Estimated by a model fitted to DFT

| crystal | functional | remark | W_sep [J m-2] |
|---|---|---|---|
| bcc Mo(110)/orthorhombic Cs2Se3(110) stack | ML-predicted r²SCAN+rVV10 | this method failed a lab check: work of separation | 1.76 |
| cubic SrMg(110)/hexagonal Ru2B3(10-10) stack | ML-predicted r²SCAN+rVV10 | - | 2.62 |
| C15 HfMo2(110)/rhombohedral NaTmS2(10-14) stack | ML-predicted r²SCAN+rVV10 | this method failed a lab check: work of separation | 1.97 |
| CsCl-type ThTe(110)/fcc Au(111) stack | ML-predicted r²SCAN+rVV10 | - | 2.25 |